Surrogate-model predictions

According to ML-estimated r2SCAN+rVV10, tetragonal ZrSiS(001) on top of hexagonal V2AlC(0001) has an interface separation energy of 3 J m-2. According to ML-estimated r2SCAN+rVV10, hexagonal CdSe(10-10) on top of rhombohedral MoS2(0001) has an interface separation energy of 0.3 J m-2.